Compound, Space group, Functional, "vF,rms [×10⁵ m/s]"
Pd5Fe6Ti, "C2/m, no. 12", ML-DFT-r2SCAN, 3.9
PbIn4Co2Zr4, "P2/m, no. 10", ML-DFT-r2SCAN, 4.1
In2AuSe, "R-3m, no. 166", ML-DFT-r2SCAN, 10
ZnPdZrMg, "F-43m, no. 216", ML-DFT-r2SCAN, 4.5